Surrogate-model predictions

a Hf(0001)/TiO₂(110) (brookite structure) stack was studied in ML-r2SCAN+rVV10 (remark: this method failed a lab check: a work of adhesion's change between two substrates), where its reversible work per unit area to separate the interface into two free surfaces equals 2.91 J/m^2.
the cementite-type Cr₃C(001)/hexagonal La(0001) interface was studied in ML-r2SCAN+rVV10, where its work per unit area to separate the interface into two free surfaces equals 3.2 J/m^2.
Pm-3m Ti3AlN(110) on R-3m KHoS2(10-14) was studied in ML-r2SCAN+rVV10 (remark: this method failed a lab check: work of separation), where its work per unit area to separate the interface into two free surfaces equals 1.97 J/m^2.
Within ML-r2SCAN+rVV10, the cubic HoTe(100)/cubic ZnS(100) interface (remark: this method failed a lab check: work of separation) is found to have a work per unit area to separate the interface into two free surfaces of 0.93 J/m^2.
the hexagonal YB₂(101̄0)/cubic Ge(110) interface was studied in ML-r2SCAN+rVV10 (remark: this method failed a lab check: work of separation), where its work per unit area to separate the interface into two free surfaces equals 2.61 J/m^2.
the rhombohedral Ni₃S₂(101̄1)/cubic PtAl(110) interface was studied in ML-r2SCAN+rVV10, where its work per unit area to separate the interface into two free surfaces equals 1.91 J/m^2.
the hexagonal TaS₂(0001)/fcc Cu(100) interface was studied in ML-r2SCAN+rVV10, where its work per unit area to separate the interface into two free surfaces equals 1.77 J/m^2.
Within ML-r2SCAN+rVV10, Pm-3m TiRu(100) on P63/mmc Lu(10-11) is found to have a work per unit area to separate the interface into two free surfaces of 4.77 J/m^2.
a Cd(0001)/Mo₂C(101) (ζ-Fe2N type) stack was studied in ML-r2SCAN+rVV10 (remark: this method has passed no lab check, and failed one on pairs that react), where its reversible work per unit area to separate the interface into two free surfaces equals 2.2 J/m^2.
Within ML-r2SCAN+rVV10, Pnma IrSi(101) on Pmmn TaNi3(001) is found to have a work per unit area to separate the interface into two free surfaces of 4.15 J/m^2.
the A15 Cr₃Si(111)/hexagonal MoSe₂(0001) interface was studied in ML-r2SCAN+rVV10 (remark: this method failed a lab check: work of separation), where its work per unit area to separate the interface into two free surfaces equals 1.39 J/m^2.
Within ML-r2SCAN+rVV10, the tetragonal Sn(100)/orthorhombic Rh₂S₃(100) interface (remark: this method failed a lab check: work of separation) is found to have a work per unit area to separate the interface into two free surfaces of 1.32 J/m^2.
the TaN(101̄1) [P6̄m2]/ilmenite-type CaSnO₃(101̄4) interface was studied in ML-r2SCAN+rVV10 (remark: this method failed a lab check: work of separation), where its work per unit area to separate the interface into two free surfaces equals 3.15 J/m^2.
Fm-3m Yb(100) on P63/mmc BN(0001) was studied in ML-r2SCAN+rVV10 (remark: this method failed a lab check: work of separation), where its work per unit area to separate the interface into two free surfaces equals 0.62 J/m^2.
the fcc Ac(111)/hexagonal ScB₂(0001) interface was studied in ML-r2SCAN+rVV10, where its work per unit area to separate the interface into two free surfaces equals 3.73 J/m^2.
the hexagonal SrPd₅(0001)/CsCl-type TmTl(111) interface was studied in ML-r2SCAN+rVV10, where its work per unit area to separate the interface into two free surfaces equals 3.96 J/m^2.
Within ML-r2SCAN+rVV10, the tetragonal Zr₃Te(100)/half-Heusler VFeSb(100) interface (remark: this method failed a lab check: work of separation) is found to have a work per unit area to separate the interface into two free surfaces of 3.05 J/m^2.
Within ML-r2SCAN+rVV10, the orthorhombic Ti₉Se₂(010)/tetragonal Mo₅Si₃(100) interface is found to have a work per unit area to separate the interface into two free surfaces of 3.21 J/m^2.
the C15 ZrW₂(110)/cubic Cu₃NbSe₄(110) interface was studied in ML-r2SCAN+rVV10 (remark: this method failed a lab check: work of separation), where its work per unit area to separate the interface into two free surfaces equals 2.97 J/m^2.
Within ML-r2SCAN+rVV10, the cubic LuPd(110)/β′-TaRu(111) interface is found to have a work per unit area to separate the interface into two free surfaces of 3.56 J/m^2.
Within ML-r2SCAN+rVV10, the cubic LaPd₃(100)/orthorhombic BaCl₂(100) interface (remark: this method failed a lab check: work of separation) is found to have a work per unit area to separate the interface into two free surfaces of 0.6 J/m^2.
I4/mmm Sr4As2O(101) on P63/mmc MoS2(0001) was studied in ML-r2SCAN+rVV10, where its work per unit area to separate the interface into two free surfaces equals 0.67 J/m^2.
Within ML-r2SCAN+rVV10, the orthorhombic CaTi₂O₄(001)/orthorhombic Ag₃Sn(001) interface is found to have a work per unit area to separate the interface into two free surfaces of 1.61 J/m^2.
Within ML-r2SCAN+rVV10, an Al₃Sc(111)/Si₂N₂O(110) (sinoite type) stack (remark: this method failed its lab check) is found to have a reversible work per unit area to separate the interface into two free surfaces of 1.88 J/m^2.